Estimates for ideal, clean interfaces

When PdGa(100) grown on CdAs2O6(10-10) is calculated with ML-r²SCAN+rVV10 (remark: this method failed a lab check: work of separation), the work of separation (WoS) is 1.55 J/m^2.
When Ti6Ge5(110) grown on Be2C(111) is calculated with ML-r²SCAN+rVV10 (remark: this method failed a lab check: work of separation), the work of separation (WoS) is 1.36 J/m^2.
When I-42m V3S(110) on P21/c La2SiO5(010) is calculated with ML-r²SCAN+rVV10 (remark: this method failed a lab check: work of separation), the work of separation (WoS) is 1.46 J/m^2.
When Hf3Ge2(100) grown on tetragonal MoO2(100) is calculated with ML-r²SCAN+rVV10, the work of separation (WoS) is 2.68 J/m^2.
When NiAl(110) on Sn-ended CaSnO3(010) (orthorhombic perovskite structure) is calculated with ML-r²SCAN+rVV10 (remark: this method failed a lab check: a work of adhesion's change between two substrates), the interfacial cleavage energy is 2.23 J/m^2.
When a Sb(0001)/YTaO4(010) (M′-fergusonite type) stack is calculated with ML-r²SCAN+rVV10 (remark: this method failed a lab check: a work of adhesion's change between two substrates), the interfacial cleavage energy is 0.34 J/m^2.
We ran ML-r²SCAN+rVV10 on Cmcm AgCuS(001) on P-3m1 SnSe2(0001) and found that its work of separation (WoS) is 0.48 J/m^2.
When Nb3Se4(11-20) grown on CaH2(001) is calculated with ML-r²SCAN+rVV10 (remark: this method failed a lab check: work of separation), the work of separation (WoS) is 0.62 J/m^2.
We ran ML-r²SCAN+rVV10 on Fm-3m TaN(100) on I4/mmm BaO2(001) (remark: this method failed a lab check: work of separation) and found that its work of separation (WoS) is 1.83 J/m^2.
When a Ba(110)/HfO2(101) (tetragonal zirconia structure) stack is calculated with ML-r²SCAN+rVV10 (remark: this method failed a lab check: a work of adhesion's change between two substrates), the interfacial cleavage energy is 1.01 J/m^2.
When PdHg(110) grown on Si(110) is calculated with ML-r²SCAN+rVV10 (remark: this method failed a lab check: work of separation), the work of separation (WoS) is 2.18 J/m^2.
We ran ML-r²SCAN+rVV10 on TiSb2(112) grown on CuAu3(111) and found that its work of separation (WoS) is 1.95 J/m^2.
When monoclinic MoO2(010) grown on BaSb2O6(11-20) is calculated with ML-r²SCAN+rVV10 (remark: this method failed a lab check: work of separation), the work of separation (WoS) is 2.03 J/m^2.
We ran ML-r²SCAN+rVV10 on CuS2(100) grown on ZrS(001) and found that its work of separation (WoS) is 0.81 J/m^2.
When Al4CO4(110) grown on MgWO4(010) is calculated with ML-r²SCAN+rVV10, the work of separation (WoS) is 1.43 J/m^2.
We ran ML-r²SCAN+rVV10 on a Sc(0001)/Mo2C(101) (ζ-Fe2N type) stack (remark: this method has passed no lab check, and failed one on pairs that react) and found that its interfacial cleavage energy is 4.28 J/m^2.
We ran ML-r²SCAN+rVV10 on TaTe4(100) grown on LaOF(101) (remark: this method failed a lab check: work of separation) and found that its work of separation (WoS) is 0.37 J/m^2.
When Ru2B3(10-10) grown on Ag(110) is calculated with ML-r²SCAN+rVV10, the work of separation (WoS) is 2.7 J/m^2.
We ran ML-r²SCAN+rVV10 on VIr3(110) grown on ThNiSn(110) (remark: this method failed a lab check: work of separation) and found that its work of separation (WoS) is 4.11 J/m^2.
When Zr3GeO8(001) grown on SrSe(100) is calculated with ML-r²SCAN+rVV10, the work of separation (WoS) is 0.55 J/m^2.
When In(110) grown on HfMo2(100) is calculated with ML-r²SCAN+rVV10, the work of separation (WoS) is 3.24 J/m^2.
We ran ML-r²SCAN+rVV10 on TiC(100) grown on ZnCr2O4(100) (remark: this method failed a lab check: work of separation) and found that its work of separation (WoS) is 1.79 J/m^2.
When LaRu2(111) grown on rhombohedral Al2O3(0001) is calculated with ML-r²SCAN+rVV10 (remark: this method failed a lab check: work of separation), the work of separation (WoS) is 2.21 J/m^2.
When ThSe(100) grown on ZnSb2O6(100) is calculated with ML-r²SCAN+rVV10 (remark: this method failed a lab check: work of separation), the work of separation (WoS) is 4 J/m^2.